Formula  Space group  Theory  Lowest plasmon excitation energy [eV]
La3Si16BiW4  #12  ML-r2SCAN meta-GGA  17.3
Ba3Si4Bi4  #71  ML-r2SCAN+rVV10  11.5
MgAu4Ca5  #83  ML-r2SCAN meta-GGA  9.3
SrCa2  Ia-3d  ML-r2SCAN+rVV10  3.6
Ti2W3O4  Cm  ML-r2SCAN meta-GGA  13.7
Zn2Zr4GaSi  R-3m  ML-r2SCAN meta-GGA  16.0
Mg2IrHf  #123  ML-r2SCAN meta-GGA  14.3
Bi4RhIr  #10  ML-r2SCAN+rVV10  15.9
SmHf4C2  #63  ML-r2SCAN meta-GGA  17.1
Ir5Th2B4  #216  ML-r2SCAN meta-GGA  16.5
Al4PdIr3  #123  ML-r2SCAN meta-GGA  21.3
Y3AlC3  Pmma  ML-r2SCAN meta-GGA  14.0
Zr2Ti2CuSi  P-1  ML-r2SCAN meta-GGA  17.1
Zn6AuAg  #187  ML-r2SCAN meta-GGA  11.7
FeY5Al4  P4/mmm  ML-r2SCAN meta-GGA  13.4
Ru7CuV2Ti2  #123  ML-r2SCAN meta-GGA  10.6
CaSc13  P4/nmm  ML-r2SCAN meta-GGA  11.6
IrRu2YC  #123  ML-r2SCAN meta-GGA  13.0
Zn4NbTa2Ti  #174  ML-r2SCAN meta-GGA  17.1
HfGePdIr  #216  ML-r2SCAN meta-GGA  16.1
Zr4MoC3N2  R-3m  ML-r2SCAN meta-GGA  17.5
Mg2Sc4Y  #65  ML-r2SCAN meta-GGA  12.0
PtIr2CuFeZn10  #164  ML-r2SCAN meta-GGA  14.6
Ag2CaSb2  #139  ML-r2SCAN meta-GGA  11.8
Sr4Y3Ga6Si2Au9  #115  ML-r2SCAN meta-GGA  12.4
AlRuFeV  #216  ML-r2SCAN meta-GGA  18.8
NpPd2Ga2  I4/mmm  ML-r2SCAN meta-GGA  13.2
Zn9CuV2  #123  ML-r2SCAN meta-GGA  14.2
Cr3Ru2S  #2  ML-r2SCAN meta-GGA  19.0
Cu2Sc3Si4  #12  ML-r2SCAN meta-GGA  16.6
Zr4Ir2Se  R-3m  ML-r2SCAN meta-GGA  15.5
CrZr3Hf3N8  #166  ML-r2SCAN meta-GGA  8.3